Values estimated by a neural network for known or invented materials

Within ML-r2SCAN+rVV10 with HSE06 band edges, a rock-salt LiF(100)/hexagonal MoTe2(0001) junction is found to have a VBO (LiF − MoTe2) of -4.39 eV. Within ML-r2SCAN+rVV10 with HSE06 band edges, Fm-3m PbS(110) on F-43m GaAs(110) is found to have a VBO (PbS − GaAs) of -0.26 eV. Within ML-r2SCAN+rVV10 with HSE06 band edges, P-4m2 Si3Ge(112) [diamond structure (110)] on P-3m1 Sm2O2S(0001) (remark: 4f levels left out) is found to have a VBO (Si3Ge − Sm2O2S) of 2.52 eV. a tetragonal ZrO2(001)/cubic CoAl2O4(111) junction was studied in ML-r2SCAN+rVV10 with HSE06 band edges, where its VBO (ZrO2 − CoAl2O4) equals -2.21 eV. a rhombohedral RbTmS2(10-14)/orthorhombic Ag2SeO4(001) junction was studied in ML-r2SCAN+rVV10 with HSE06 band edges (remark: 4f levels left out), where its VBO (RbTmS2 − Ag2SeO4) equals 0.97 eV. Within ML-r2SCAN+rVV10 with HSE06 band edges, a cubic CdSe(110)/cubic HfO2(111) junction is found to have a VBO (CdSe − HfO2) of 1.95 eV. Within ML-r2SCAN+rVV10 with HSE06 band edges, a cubic ZnS(110)/half-Heusler TmNiSb(110) junction (remark: 4f levels left out) is found to have a VBO (ZnS − TmNiSb) of -1.96 eV. Fd-3m Si(110) on P-4m2 AlInAs2(001) [zincblende (100)] was studied in ML-r2SCAN+rVV10 with HSE06 band edges, where its VBO (Si − AlInAs2) equals 0.20 eV. Within ML-r2SCAN+rVV10 with HSE06 band edges, a hexagonal CdS(10-10)/tetragonal CuInS2(101) junction is found to have a VBO (CdS − CuInS2) of -0.91 eV. Within ML-r2SCAN+rVV10 with HSE06 band edges, a cubic Na2S(110)/orthorhombic MgTi2O5(001) junction is found to have a VBO (Na2S − MgTi2O5) of 1.46 eV. a cubic ZnS(110)/monoclinic BiScO3(010) junction was studied in ML-r2SCAN+rVV10 with HSE06 band edges, where its VBO (ZnS − BiScO3) equals 0.97 eV. a rhombohedral RbHoSe2(0001)/rhombohedral KPrS2(10-14) junction was studied in ML-r2SCAN+rVV10 with HSE06 band edges (remark: 4f levels left out), where its VBO (RbHoSe2 − KPrS2) equals 2.46 eV. Within ML-r2SCAN+rVV10 with HSE06 band edges, R-3m KLuS2(10-11) on Pbca HfO2(010), fit 2 is found to have a VBO (KLuS2 − HfO2) of 2.69 eV. a tetragonal BaSrTi2O6(100) [perovskite (110)]/cubic Si(100) junction, lattice match 2 was studied in ML-r2SCAN+rVV10 with HSE06 band edges, where its VBO (BaSrTi2O6 − Si) equals -2.80 eV. Within ML-r2SCAN+rVV10 with HSE06 band edges, P63mc CdS(11-20) on Fm-3m NaBr(100) is found to have a VBO (CdS − NaBr) of 1.00 eV. a trigonal MgCl2(0001)/orthorhombic BaSiO3(001) junction was studied in ML-r2SCAN+rVV10 with HSE06 band edges, where its VBO (MgCl2 − BaSiO3) equals -2.51 eV. a cubic CsH(100)/cubic ScPtSb(110) junction was studied in ML-r2SCAN+rVV10 with HSE06 band edges, where its VBO (CsH − ScPtSb) equals -2.60 eV. Fd-3m MgRh2O4(110) on Pm-3m BaSnO3(110) was studied in ML-r2SCAN+rVV10 with HSE06 band edges, where its VBO (MgRh2O4 − BaSnO3) equals 1.57 eV. Within ML-r2SCAN+rVV10 with HSE06 band edges, a rhombohedral LaAlO3(11-20)/SiO2(101) (P41212) junction is found to have a VBO (LaAlO3 − SiO2) of 1.60 eV. an orthorhombic YCuS2(001)/tetragonal CuBSe2(101) junction, lattice match 2 was studied in ML-r2SCAN+rVV10 with HSE06 band edges, where its VBO (YCuS2 − CuBSe2) equals -1.08 eV. Within ML-r2SCAN+rVV10 with HSE06 band edges, Pnnm In4Se3(100) on Pnma PbCl2(101), fit 3 is found to have a VBO (In4Se3 − PbCl2) of 2.78 eV. a tetragonal Ga2AsP(100) [zincblende (110)]/hexagonal WSe2(0001) junction was studied in ML-r2SCAN+rVV10 with HSE06 band edges, where its VBO (Ga2AsP − WSe2) equals -0.17 eV. Within ML-r2SCAN+rVV10 with HSE06 band edges, an orthorhombic SrHfO3(010)/tetragonal BaSrTi2O6(100) [perovskite (110)] junction is found to have a VBO (SrHfO3 − BaSrTi2O6) of -0.41 eV. P63/m Si3N4(10-10) on Fm-3m PbSe(100) was studied in ML-r2SCAN+rVV10 with HSE06 band edges, where its VBO (Si3N4 − PbSe) equals -1.87 eV. Pnnm OsP2(101) on Imma Zn2SnO4(001) [spinel (100)] was studied in ML-r2SCAN+rVV10 with HSE06 band edges, where its VBO (OsP2 − Zn2SnO4) equals 2.12 eV. Within ML-r2SCAN+rVV10 with HSE06 band edges, a cubic InAs(110)/tetragonal ZnGeAs2(110) junction is found to have a VBO (InAs − ZnGeAs2) of -0.26 eV. a monoclinic Ga2O3(100)/tetragonal Ga2AsP(112) [zincblende (110)] junction, lattice match 3 was studied in ML-r2SCAN+rVV10 with HSE06 band edges, where its VBO (Ga2O3 − Ga2AsP) equals -2.74 eV. a cubic MgS(100)/cubic SrTiO3(100) junction, lattice match 3 was studied in ML-r2SCAN+rVV10 with HSE06 band edges, where its VBO (MgS − SrTiO3) equals 1.68 eV. Within ML-r2SCAN+rVV10 with HSE06 band edges, a cubic BaF2(110)/hexagonal Ba4Ta2O9(10-10) junction is found to have a VBO (BaF2 − Ba4Ta2O9) of -3.37 eV. an orthorhombic Au2O3(010)/rhombohedral SmSI(0001) junction was studied in ML-r2SCAN+rVV10 with HSE06 band edges (remark: 4f levels left out), where its VBO (Au2O3 − SmSI) equals -0.04 eV. Pm-3m SrZrO3(100) on Pnma GeSe(100) was studied in ML-r2SCAN+rVV10 with HSE06 band edges, where its VBO (SrZrO3 − GeSe) equals -2.30 eV. Within ML-r2SCAN+rVV10 with HSE06 band edges, P213 ZrOS(110) on C2/c ZrMo2O8(001) is found to have a VBO (ZrOS − ZrMo2O8) of 2.33 eV.